These calculated values have been blurred a little, so none is exact

When Cl migration by the interstitial mechanism in ZrSiO4 (I41/amd) (zircon-type, charge +1) is calculated with approximate DFT-r2SCAN, the ΔE<sub>m</sub> ([0 0 1] direction) is 0.24 eV.
We ran approximate DFT-r2SCAN on Ti interstitial migration in WSe<sub>2</sub> (P6<sub>3</sub>/mmc) (bulk 2H, doubly positive, unpaired electrons: 2) (remark: r2SCAN's barrier changed by -0.13 eV from the smaller supercell to the larger, so it may not be converged in the cell's size) and found that its ΔE<sub>m</sub> for migration in the (0 0 1) plane is 0.92 eV.